1. orthorhombic Hf5Sn3N (space group Pbcn, #60), (010)-oriented surface: ML-r²SCAN surface energy per unit area 1.43 J/m²